These calculated values have been blurred a little, so none is exact

## zinc-blende gallium phosphide, Ti_{i} migration, q = +1, unpaired electrons: 3
approximate r2SCAN results
energy barrier for three-dimensional migration: 1.75 eV